A fitted model's guesses for real and hypothetical materials

ML-HSE06+SOC run on GaAs/In₀.₁₂₅Al₀.₈₇₅As₀.₄₃₇₅Sb₀.₅₆₂₅ interface, pseudomorphic on In₀.₅₆₂₅Al₀.₄₃₇₅As(001) (remark: this method failed a lab check) finished: VBO (GaAs relative to In₀.₁₂₅Al₀.₈₇₅As₀.₄₃₇₅Sb₀.₅₆₂₅) = 0.08 eV
ML-r²SCAN+rVV10 run on Ta(110) on LiF(001) (rock salt structure) (remark: this method failed a lab check) finished: ideal work of separation (W_sep) = 0.33 J/m2